## Ta5Pd [No. 65]
ML-r2SCAN results
longitudinal sound speed: 4.37 km/s

## PdVSc6 [No. 139]
ML-r2SCAN results
longitudinal sound speed: 5.26 km/s